Task: estimate the ML-r²SCAN result for SrMg2P2 (space group P-3m1, no. 164).
Answer: estimated energy band gap 1.82 eV

Task: estimate the ML-r²SCAN result for Ag2Zn3Al4 (space group P3m1, no. 156).
Answer: estimated energy band gap 0.00 eV